To the reader: each result here is what a machine-learned model estimates the named functional would give, not a calculation or measurement. Some random noise has been added.

[ML-predicted r2SCAN] The work of separation (relaxed separated slabs minus the joined interface, per unit area, with the impurity on its preferred side) for the Sb(0001)/Nb-terminated aluminium diboride-structured NbB₂(0001) interface with chlorine at a coverage of 0.86 ML (remark: not checked against measurements) is about 0.0 J/m^2.
What does ML-predicted r2SCAN give for the work of adhesion (energy per area to part the interface into relaxed surfaces, leaving the impurity where the energy is lower) of a film of Rh(001) on fluorite-structured ThO₂(111) with silicon at 5.5 atoms per nm² at the interface (remark: not checked against measurements)? about 0.9 J/m^2.
This section concerns a layer of Ru(0001) on a substrate of litharge-structured PbO(001) with nitrogen at an areal density of 6.3 nm^-2 sandwiched between them (remark: not checked against measurements), whose film-substrate work of separation (including relaxation, with the impurity remaining on the surface where it is more stable) in ML-predicted r2SCAN is about 0.32 J/m^2.
Within the ML-predicted r²SCAN+rVV10 approximation, the work of separation (relaxed separated slabs minus the joined interface, per unit area, with the impurity on its preferred side) for an overlayer of W(110) on N-terminated TaN(112̄1) (ε-TaN type) with 3/4 ML of carbon at the buried interface (remark: this method has passed no lab check, and failed one on pairs that react) takes the value 2.99 J/m^2.
Modelling the Al₃Sc(111)-on-anti-CdI2-structured Ta₂C(011̄1) interface carrying 4.6 atoms/nm² of chlorine (remark: not checked against measurements) with ML-predicted r2SCAN, one finds that the relaxed work of separation is about 0.4 J/m^2.
Within the ML-predicted r2SCAN approximation, the relaxed separation energy per unit area for the Be(0001)/rock salt-structured KBr(110) stack with 1/3 ML of hydrogen between the layers (remark: not checked against measurements) takes the value 0.02 J/m^2.
The ML-predicted r2SCAN data give the interfacial work of separation for an overlayer of Fe(110) on α-MoB-structured MoB(112) with 1.3e15 carbon atoms per square centimetre at the buried interface (remark: not checked against measurements) as about 2.8 J/m^2.
In the ML-predicted r²SCAN+rVV10 description of In(101) on TiSi₂(010) (C54 type) with 4.9e14 oxygen atoms per square centimetre between them (remark: this method has passed no lab check, and failed one on pairs that react), the film-substrate work of separation (including relaxation, with the impurity remaining on the surface where it is more stable) is about 1.3 J/m^2.
Our ML-predicted r²SCAN+rVV10 estimate of the relaxed work of separation for TiAl(101) on anti-CdI2-structured Ta₂C(011̄2) with carbon at 0.88 monolayer coverage between them (remark: this method has passed no lab check, and failed one on pairs that react) is 3.4 J/m^2.
In this work, the work of separation after relaxation for Pb(001)/Fe2P-structured Pd₂Si(101̄1) with 4.7e14 atoms/cm² of carbon between film and substrate (remark: not checked against measurements) at the ML-predicted r2SCAN level is 1.01 J/m^2.
For reference, the ML-predicted r2SCAN relaxed separation energy per unit area for an interface holding a sheet density of 9.9e14 hydrogen atoms per cm² between In(101) and rock salt-structured ZrC(001) (remark: not checked against measurements) is 0.3 J/m^2.
When Co(0001) deposited over aluminum at a dose of 7.0e14 cm^-2 on ZrO₂(001) (tetragonal zirconia type) (remark: this method failed a lab check: a work of adhesion's change between two substrates) is treated with ML-predicted r²SCAN+rVV10, the interfacial work of separation is about 1.2 J/m^2.
At the ML-predicted r2SCAN level, the work of separation after relaxation for the CuAu(101)/rutile-structured SnO₂(101) stack with nitrogen at an areal density of 3.7 nm^-2 between the layers (remark: not checked against measurements) is 0.94 J/m^2.
Next is the Nb(110)-on-rutile-structured SnO₂(100) interface carrying 5.5e14 atoms/cm² of phosphorus (remark: this method failed a lab check: a work of adhesion's change between two substrates), where ML-predicted r²SCAN+rVV10 puts the relaxed separation work (lower of the values for leaving the impurity on the film or on the substrate) at 2.06 J/m^2.
For Al₃Sc(111) deposited over fluorine at 0.94 monolayer coverage on B-terminated aluminium diboride-structured HfB₂(0001) (remark: this method has passed no lab check, and failed one on pairs that react), we find the ML-predicted r²SCAN+rVV10 film-substrate work of separation (including relaxation, with the impurity remaining on the surface where it is more stable) to be 2.2 J/m^2.
The ML-predicted r²SCAN+rVV10 prediction for the work of separation (relaxed separated slabs minus the joined interface, per unit area, with the impurity on its preferred side) of the Mo(110)/thortveitite-structured Y₂Si₂O₇(110) interface with 2/3 ML of boron (remark: this method failed a lab check: a work of adhesion's change between two substrates) is 1.23 J/m^2.
The ML-predicted r2SCAN prediction for the impurity-modified work of separation of TiN(001) deposited over 10.2 atoms/nm² of hydrogen on Ta-terminated 211 MAX-structured Ta₂AlC(0001) (remark: not checked against measurements) is 0.6 J/m^2.
